Machine-learning estimates, not calculations

Crystal & Symmetry & Case & Functional & Binding energy (positive if they attract) (Mo_Hf(-2) + Ta_Hf(-1) → Mo_Hf–Ta_Hf(-3)) [eV] \\
\hline
monoclinic HfO2 & P21/c & Ta_Hf–Mo_Hf pair & surrogate HSE & 0.02 \\